Within ML-HSE06, Li3Y3ZrSe8 in R-3m is found to have an estimated band-gap energy of 1.94 eV.